These calculated values have been blurred a little, so none is exact

Compound & Space group & System & Method & Em (3D) [eV] \\
\hline
germanium (Ge) & No. 227 & interstitial sulfur (S_i) diffusion, diamond-cubic, neutral & approximate DFT-r2SCAN & 0.98 \\